Estimates for ideal, clean interfaces

a film of ScAl₃(100) (Pm-3m) on Cr₂AlC(0001) (P6₃/mmc) was studied in ML-estimated r²SCAN+rVV10, where its interfacial work of separation equals 4.4 J/m^2.
a film of Ti₃AlC(100) (Pm-3m) on Na(110) (Im-3m) was studied in ML-estimated r²SCAN+rVV10, where its interfacial work of separation equals 1.1 J/m^2.
Within ML-estimated r²SCAN+rVV10, Cm AlGa3N4(010) [wurtzite (11-20)] on I41/a CaZnF4(001) is found to have an interfacial work of separation of 2.1 J/m^2.
a film of Co₂Si(100) (Pnma) on GdSb(100) (Fm-3m) was studied in ML-estimated r²SCAN+rVV10, where its interfacial work of separation equals 2.7 J/m^2.
a film of Os(0001) (P6₃/mmc) on ThNi₂(10-11) (P6/mmm) was studied in ML-estimated r²SCAN+rVV10, where its interfacial work of separation equals 4.2 J/m^2.
a film of TiC(100) (Fm-3m) on ThIr₅(10-10) (P6/mmm) was studied in ML-estimated r²SCAN+rVV10, where its interfacial work of separation equals 3.2 J/m^2.
a film of AlF₃(11-20) (R-3c) on AlGaAs₂(100) (P-4m2) [zincblende (110)] was studied in ML-estimated r²SCAN+rVV10, where its interfacial work of separation equals 0.8 J/m^2.
Within ML-estimated r²SCAN+rVV10, a film of YP(100) (Fm-3m) on PtS(112) (P4₂/mmc) (remark: this method failed a lab check: work of separation) is found to have an interfacial work of separation of 1.7 J/m^2.
Within ML-estimated r²SCAN+rVV10, a film of Pd(100) (Fm-3m) on BaMg₂As₂(10-11) (P-3m1) (remark: this method failed a lab check: work of separation) is found to have an interfacial work of separation of 2 J/m^2.
Within ML-estimated r²SCAN+rVV10, a film of Co(0001) (P6₃/mmc) on Ta(100) (Im-3m) is found to have an interfacial work of separation of 4.3 J/m^2.
Within ML-estimated r²SCAN+rVV10, a film of Mo₃B₂(100) (P4/mbm) on KGa₃(112) (I-4m2) (remark: this method failed a lab check: work of separation) is found to have an interfacial work of separation of 2.7 J/m^2.
Within ML-estimated r²SCAN+rVV10, a film of Pd(111) (Fm-3m) on MoSi₂(101) (I4/mmm) is found to have an interfacial work of separation of 4.4 J/m^2.
a film of Th₃P₄(110) (I-43d) on GeO₂(10-11) (P3₁21) was studied in ML-estimated r²SCAN+rVV10, where its interfacial work of separation equals 2.2 J/m^2.
a film of Au(100) (Fm-3m) on Ni₃Sn₄(001) (C2/m) was studied in ML-estimated r²SCAN+rVV10, where its interfacial work of separation equals 2.3 J/m^2.
a film of Lu(0001) (P6₃/mmc) on HfSi₂(001) (Cmcm) was studied in ML-estimated r²SCAN+rVV10, where its interfacial work of separation equals 3.2 J/m^2.
a film of Bi(0001) (R-3m) on WC(11-20) (P-6m2) was studied in ML-estimated r²SCAN+rVV10, where its interfacial work of separation equals 1.6 J/m^2.
a film of CdSe(111)A (F-43m) on Ca₂PI(0001) (R-3m) was studied in ML-estimated r²SCAN+rVV10, where its interfacial work of separation equals 0.7 J/m^2.
P63/mmc Ti2GaC(0001) on I-42d CaGeN2(101) was studied in ML-estimated r²SCAN+rVV10 (remark: this method failed a lab check: work of separation), where its interfacial work of separation equals 2.9 J/m^2.
I4/mmm VNi3(001) on Pnma ZrGe(001) was studied in ML-estimated r²SCAN+rVV10, where its interfacial work of separation equals 3.4 J/m^2.
a film of PdTe(0001) (P6₃/mmc) on CuAl(001) (C2/m) was studied in ML-estimated r²SCAN+rVV10, where its interfacial work of separation equals 2.9 J/m^2.
Within ML-estimated r²SCAN+rVV10, a film of NbP(001) (I4₁md) on Ca₂SnO₄(101) (Pbam) (remark: this method failed a lab check: work of separation) is found to have an interfacial work of separation of 2.1 J/m^2.
a film of WB(001) (I4₁/amd) on PaN(100) (Fm-3m) was studied in ML-estimated r²SCAN+rVV10, where its interfacial work of separation equals 3 J/m^2.
Within ML-estimated r²SCAN+rVV10, a film of TaC(100) (Fm-3m) on Ti₂O(01-11) (P-3m1) is found to have an interfacial work of separation of 2.8 J/m^2.
Within ML-estimated r²SCAN+rVV10, a film of Ru(10-11) (P6₃/mmc) on Cu₃Al(001) (Pmmn) is found to have an interfacial work of separation of 4.4 J/m^2.
Within ML-estimated r²SCAN+rVV10, a film of Pd₃Te₂(010) (Cmcm) on Ni₂B(101) (I4/mcm) is found to have an interfacial work of separation of 2.7 J/m^2.
Within ML-estimated r²SCAN+rVV10, a film of Ni(110) (Fm-3m) on TiAl(101) (P4/mmm) is found to have an interfacial work of separation of 4.9 J/m^2.
Within ML-estimated r²SCAN+rVV10, a film of Hf₅Al₃N(0001) (P6₃/mcm) on ZrGe(001) (Pnma) is found to have an interfacial work of separation of 3.2 J/m^2.
a film of SrMg(110) (Pm-3m) on MgRh₂O₄(100) (Fd-3m) was studied in ML-estimated r²SCAN+rVV10 (remark: this method failed a lab check: work of separation), where its interfacial work of separation equals 4.7 J/m^2.
a film of NiSi(011) (Pnma) on TmTl(110) (Pm-3m) was studied in ML-estimated r²SCAN+rVV10, where its interfacial work of separation equals 2.7 J/m^2.
Within ML-estimated r²SCAN+rVV10, a film of Mo₃Ge(100) (Pm-3n) on LiPb(10-11) (R-3m) is found to have an interfacial work of separation of 2.4 J/m^2.
Ir(111) on TiO2-ended BaTiO3(001) (cubic perovskite structure) was studied in ML-estimated r²SCAN+rVV10 (remark: this method failed a lab check: a work of adhesion's change between two substrates), where its interfacial work of separation equals 1.7 J/m^2.
CuZn(110) on a TaC(001) substrate was studied in ML-estimated r²SCAN+rVV10 (remark: this method has passed no lab check, and failed one on pairs that react), where its interfacial work of separation equals 2 J/m^2.